ML-HSE06 gives monoclinic Cu2O4Se an estimated band gap of 3.53 eV.
ML-HSE06 predicts that ScPb2SbO6 (space group No. 205) has an estimated band gap of 4.01 eV.
ML-HSE06 predicts that ZrCu2RbCsSe4 (space group No. 3) has an estimated band gap of 2.71 eV.
ML-DD-r²SCANH with spin-orbit coupling predicts that HgZnMgCaTe2Se2 (space group No. 121) has an estimated band gap of 2.18 eV.
an ML model of an optimally tuned hybrid with spin-orbit coupling predicts that Sr6Te5Se (space group No. 82) has an estimated band gap of 3.22 eV.
ML-G0W0 with spin-orbit coupling gives Au6BaK4Se4S3 (space group No. 65) an estimated band gap of 2.63 eV.
ML-HSE06 predicts that CdSF (space group Cmce) has an estimated band gap of 1.92 eV.
ML-HSE06 gives BeB4S7 (space group No. 5) an estimated band gap of 3.17 eV.